ML-r2SCAN+rVV10 gives K<sub>2</sub>BaCeS<sub>4</sub> (space group Imma) an electron effective mass of 31 m_e.
ML-r2SCAN+rVV10 gives CdHg<sub>2</sub>S<sub>3</sub> (space group Fdd2) an electron effective mass of 0.071 m_e.